Machine-learning estimates, not calculations

| Formula | Space group | System | Functional | Remark | Result |
|---|---|---|---|---|---|
| β-Ga2O3 | - | extra Na atom between lattice sites immediately neighbouring interstitial Na | ML-HSE06 | - | binding energy (positive if they attract) (Na_i(+1) + Na_i(+1) → Na_i–Na_i(+2)) -0.21 eV |
| α-quartz SiO2 | - | Ba on the Si site paired with S substituting for O | estimated HSE06 | - | binding energy evaluated at mid-gap 1.71 eV |
| rutile SnO2 | - | 1NN complex of the Ti-on-Sn substitution with Nb occupying one Sn site | ML-predicted HSE06 | - | binding energy evaluated at the conduction band's bottom 0.17 eV |
| hexagonal La2O3 | P-3m1 | Ge replacing a La atom paired with Lu at a La site | estimated HSE06 | shallow levels aren't counted | transition level below conduction band (-1/-3) 0.83 eV |
| α-Al2O3 | - | vacancy of O next to interstitial Cu | ML-HSE06 | shallow levels aren't counted | energy of the +1/0 transition above the valence band top 6.73 eV |
| zinc-blende AlAs | - | substitutional N on the As site directly beside substitutional O on the As site | estimated HSE06 | - | fixed-charge binding energy (q = +1) 0.19 eV |
| β-Si3N4 | - | single C atom replacing N adjacent to substitutional Zr on the Si site | surrogate HSE06 | shallow levels aren't counted | position of the -1/-2 level above the VBM 5.24 eV |
| HfZrO4 | Pc | one Ca atom in place of a host Zr atom next to an interstitial H atom, an ordered alloy | ML-estimated HSE06 | - | binding energy for all-neutral constituents 4.3 eV |
| zinc-blende SiGe | - | O_Si substitution next to substitutional Zr on the Si sublattice, an ordered alloy | ML-estimated HSE06 | shallow levels aren't counted | +1/0 ionization level above the VBM 0.25 eV |
| 2H-MoS2 | P63/mmc | single B atom replacing Mo next to Se on the S sublattice | ML-estimated HSE06 | shallow levels aren't counted | 0/-1 ionization level above the VBM 0.21 eV |
| baddeleyite-type HfO2 | - | Fe on Hf's site next to Si on Hf's site | ML-HSE06 | - | binding energy of the complex formed via Fe_Hf(+1) + Si_Hf(+1) → Fe_Hf–Si_Hf(+2) 0.17 eV |
| rhombohedral LaAlO3 | - | complex of the La monovacancy and substitutional Na on the Al site at nearest-neighbour separation | ML-estimated HSE06 | shallow levels aren't counted | ε(-2/-3) − E_V 1.07 eV |
| crystalline InGaZnO4, with Ga and Zn ordered in rows | - | Ge on In's site next to Li on Zn's site | ML-HSE06 | - | pair binding energy at total charge 0 0.39 eV |
| C | Fd-3m | germanium replacing a carbon atom beside chlorine at a carbon site | ML-estimated HSE06 | shallow levels aren't counted | (+1/0) level measured from the valence band maximum 3.4 eV |
| silicon | - | Sb on Si's site next to interstitial Co | surrogate HSE06 | - | binding energy (attraction positive) for Sb_Si(+1) + Co_i(0) → Sb_Si–Co_i(+1) -0.11 eV |
| hafnon, HfSiO4 | - | substitutional lanthanum on the hafnium sublattice paired with zinc in place of one silicon atom | surrogate HSE06 | - | binding energy of the -1 complex 0.38 eV |